{"compound": "trigonal Cs2LiRhCl6", "space_group": "P-3m1, No. 164", "method": "ML-r2SCAN+rVV10 shifted to the HSE06 gap", "birefringence at long wavelengths": 0.0160}